To the reader: each result here is what a machine-learned model estimates the named functional would give, not a calculation or measurement. Some random noise has been added.

For reference, the surrogate r2SCAN interface segregation energy for the AuGa/SiGe(001) interface with the Mg_Si substitutional defect (remark: an idealized interface) is -2.3 eV.
Surrogate r2SCAN minimum segregation energy (interface minus semiconductor interior, at the most favourable site) for Sn substituting for Si at the interface of TiC on Si(111) (remark: an idealized interface): -0.7 eV.
What does surrogate r2SCAN give for the dopant segregation energy (best interface site relative to the semiconductor interior, negative if the interface is preferred) of an interstitial W atom at the plane of contact between Hf4CuSi4 and SiGe(110) (remark: an idealized interface)? about -2.79 eV.
For an extra C atom between lattice sites located at the Ge(001)/amorphous HfO2 boundary (remark: an idealized interface; a learned potential made the glass), surrogate r2SCAN gives the segregation energy (minimum dopant energy over interface sites minus its energy within the semiconductor) as -1.2 eV.
The value we adopt for the surrogate r2SCAN dopant segregation energy of the Mg_Si substitutional defect at the interface of Si(001) with an overlayer of Re2P (remark: an idealized interface) is -3.26 eV.
Surrogate r2SCAN | an interstitial Hf atom at the buried interface of TaPd3 (relaxed from COD 1523443)-covered Ge(001) (remark: an idealized interface) | bulk-to-interface transfer energy (dopant energy at the best interface site minus that in the semiconductor) | -2.90 eV
In surrogate r2SCAN, the interfacial dopant segregation energy associated with interstitial Fe at the junction of Hf3Si2 (U3Si2 type) and Si(111) (remark: an idealized interface) is -2.5 eV.
The surrogate r2SCAN value of the segregation energy (energy change on moving the dopant from inside the semiconductor to its most stable interface site) for C on a host lattice site at the ScP/Si(001) interface (remark: an idealized interface) is 0.2 eV.
In the case of the Sn_Si substitutional defect located at the Si(001)/ZrCr2 boundary (remark: an idealized interface), the segregation energy (best interface site versus semiconductor bulk, negative values favour pile-up) from surrogate r2SCAN is -0.1 eV.
Surrogate r2SCAN | interstitial Ti at the interface that Si(110) forms with Y (remark: an idealized interface) | interface segregation energy (lowest-energy interface site minus semiconductor bulk site) | about -2.5 eV
